{"formula": "AlGa₅", "sg": "Cmmm, No. 65", "xc": "ML-DFT-r2SCAN", "density [g/cm³]": 5.95}
{"formula": "Fe₆NiS₄", "sg": "Cmcm, No. 63", "xc": "ML-DFT-r2SCAN", "cohesive energy [eV/atom]": 4.31}
{"formula": "CNTh", "sg": "C2/m, No. 12", "xc": "ML-DFT-r2SCAN", "elastic constant (C33) [GPa]": 178}
{"formula": "Th(SO4)(TeO3)", "sg": "P21/c", "xc": "ML-r2SCAN + SOC", "conduction spin splitting [meV]": 0.0}
{"formula": "Ir₆Re₂Te₂V", "sg": "R3̄m, No. 166", "xc": "ML-r2SCAN+D4", "volume [Å³ per atom]": 17.5}
{"formula": "BaCoSn2F8", "sg": "P-1", "xc": "ML-r2SCAN+U", "widest phonon gap [cm-1]": 7}
{"formula": "HfTi3N2S2", "sg": "P3m1", "xc": "ML-DFT-r2SCAN", "mean interband ε2 from 800 to 2500 nm": 39.9}
{"formula": "Fe–Al–Si–B glass (64 at.% Fe, 19 at.% Al, 4 at.% Si and 13 at.% B)", "xc": "ML-DFT-r2SCAN", "remark": "a learned potential made the glass", "mean coordination": 12.1}
{"formula": "Ca6Al7", "sg": "R-3m", "xc": "ML-DFT-r2SCAN", "least unscreened plasma energy over polarisations [eV]": 3.18}
{"formula": "Hf₃O₁₂Y₄", "sg": "P1̄, No. 2", "case": "substitutional Cl on the O site (Cl_O)", "xc": "ML-r2SCAN with HSE06 band edges", "remark": "further charges may be stable", "transition level below conduction band (0/-1) [eV]": 0.75}
{"formula": "Zn3GaN3", "sg": "P41", "xc": "ML-DFT-r2SCAN", "predicted least direct gap [eV]": 0.63}
{"formula": "NdP₂Ru₂", "sg": "I4/mcm, No. 140", "xc": "ML-DFT-r2SCAN", "unscreened plasma energy of free electrons [eV]": 4.56}
{"formula": "MgHg2Se3", "sg": "Imm2", "case": "Ni on Mg's site, in the growth that favours it most", "xc": "ML-r2SCAN+rVV10 with HSE06 band edges", "remark": "further charges may be stable", "formation energy with Fermi level at valence band top (charge +1) [eV]": 0.27}
{"formula": "Ag₆Al₄Cs₆Pu₃Se₁₈", "sg": "F222, No. 22", "xc": "ML-r2SCAN+rVV10 shifted to the HSE06 gap", "birefringence at long wavelengths": 0.31}
{"formula": "MgRh₂Sc", "sg": "I4/mmm, No. 139", "xc": "ML-DFT-r2SCAN", "reflectance (dip in reflectance) [%]": 37.7}
{"formula": "AgYO2", "sg": "P21/c", "xc": "ML-DFT-r2SCAN", "elastic constant (C11) [GPa]": 164}